According to ML-DD-RSH-CAM, Hf on C's site in Mg2C (Fm-3m) (remark: further charges may be stable) has an E(0/1-) - E_VBM of 1.6 eV.

According to ML-r2SCAN with HSE06 band edges, a Br atom occupying an O lattice site (Br_O) in Y2W3O12 (Pbcn) (remark: further charges may be stable) has an E(0/1-) - E_VBM of 5.3 eV.

At the ML-r2SCAN with HSE06 band edges level, a vanadium atom occupying an Al lattice site in hexagonal tungsten bronze-type AlF3 (remark: further charges may be stable) shows an E(0/1-) - E_VBM of 7.5 eV.

According to ML-HSE06, Ga on Si's site in NaSi (C2/c) (remark: further charges may be stable) has an E(0/1-) - E_VBM of 0.7 eV.

At the ML-r2SCAN+rVV10 with HSE06 band edges level, a P atom occupying a Te lattice site (P_Te) in Ga2Ge3Te5Pb5 (Cm) (remark: further charges may be stable) shows an E(0/1-) - E_VBM of 0.0 eV.

According to ML-r2SCAN with HSE06 band edges, a N atom occupying an As lattice site (N_As) in MgAs2 (I4122) (remark: further charges may be stable) has an E(0/1-) - E_VBM of 1.6 eV.

At the ML-r2SCAN with HSE06 band edges level, a Nb atom occupying a Si lattice site (Nb_Si) in SrSi(PO4)2 (C2/m) (remark: further charges may be stable) shows an E(0/1-) - E_VBM of 5.3 eV.

At the ML-HSE06 level, Ca on the Nb site (Ca_Nb) in CaThNb2O8 (I-4) (remark: further charges may be stable) shows an E(0/1-) - E_VBM of 1.4 eV.